Machine-learning estimates, not calculations

ML-r2SCAN+rVV10 predicts that Fd-3m MgCu2(110) on P-4m2 AlInAs2(112) [zincblende (110)] (remark: this method failed a lab check: work of separation) has a work of separation of 1.82 J/m².

ML-r2SCAN+rVV10 predicts that R-3m LiPb(10-11) on I-42d ZnGeAs2(110) (remark: this method failed a lab check: work of separation) has a work of separation of 1.2 J/m².